Q: What does ML-r²SCAN give for tetragonal K2Fr2TeO5 (P42/mnm, No. 136)?
A: The predicted volume deformation potential of the minimum direct band gap is -3.8 eV.